Rough figures, taken from calculations and perturbed at random

Compound; Case; Theory; Remark; CBM-referenced depth of ε(-2/-3) [eV]
wurtzite AlN; vacant N site as a nearest neighbour of substitutional Zn on the Al site; approximate HSE06; at or just beyond a band edge in HSE06; -0.45